Estimates for ideal, clean interfaces

compound, method, remark, ideal work of separation [J m⁻²]
Fm-3m Pt(110) on R-3m RbDyS2(0001), surrogate r2SCAN+rVV10, this method failed a lab check: work of separation, 0.6
P6/mmm VB2(10-11) on 6H SiC(10-10), surrogate r2SCAN+rVV10, this method failed a lab check: work of separation, 3
cubic Na (110)/monoclinic SrBi2O4 (100) interface, surrogate r2SCAN+rVV10, this method failed a lab check: work of separation, 0.3
orthorhombic TaB (010)/cubic RuSi (110) interface, surrogate r2SCAN+rVV10, this method failed a lab check: work of separation, 5.1
trigonal Zr5Te6 (10-10)/hexagonal Lu (0001) interface, surrogate r2SCAN+rVV10, -, 2
Fd-3m ZrW2(110) on R-3c LaCuO3(10-14), surrogate r2SCAN+rVV10, -, 5.6
cubic TbMg (110)/monoclinic SrGa4O7 (001) interface, surrogate r2SCAN+rVV10, this method failed a lab check: work of separation, 2.5
tetragonal TaNi2 (001)/trigonal CuScS2 (11-20) interface, surrogate r2SCAN+rVV10, this method failed a lab check: work of separation, 2.2
Ce (001) on a PtSi (011) (MnP type) substrate, surrogate r2SCAN+rVV10, "this method has passed no lab check, and failed one on pairs that react", 3.3
cubic Ti3AlC (100)/tetragonal YB4 (100) interface, surrogate r2SCAN+rVV10, -, 2.7
cubic PdGa (100)/hexagonal LiNbO2 (0001) interface, surrogate r2SCAN+rVV10, this method failed a lab check: work of separation, 1.1
hexagonal MoTe2 (0001)/hexagonal NaO (10-10) interface, surrogate r2SCAN+rVV10, -, 0.4
hexagonal RhTe (10-10)/trigonal CaI2 (0001) interface, surrogate r2SCAN+rVV10, this method failed a lab check: work of separation, 0.2
Li (110) on a SrMoO3 (110) (cubic perovskite type) substrate, surrogate r2SCAN+rVV10, "this method has passed no lab check, and failed one on pairs that react", 1.6
P42/mnm TaO2(110) on C2/m Ni3Sn4(001), surrogate r2SCAN+rVV10, -, 1.2
hexagonal Ti3AlC2 (0001)/hexagonal BN (0001) interface, surrogate r2SCAN+rVV10, this method failed a lab check: work of separation, 1.2